Neural-network predictions (not first-principles results).

With ML-r²SCAN, we obtain for Zn<sub>3</sub>Se<sub>2</sub> [#99] a Drude plasma frequency of 2.12 eV.
With ML-r2SCAN+rVV10, we obtain for the (20-1) surface of ReSiTe2NCl13 [P21] a surface energy of 0.14 J m-2.